Surrogate-model predictions

| crystal | theory | interfacial work of separation [J/m^2] |
|---|---|---|
| AlB2-type YSi2(11-20) covered by PdSi(101) | ML-r²SCAN+rVV10 | 2 |
| KCl(100) covered by ScAlN2(010) [wurtzite (10-10)] | ML-r²SCAN+rVV10 | 0.75 |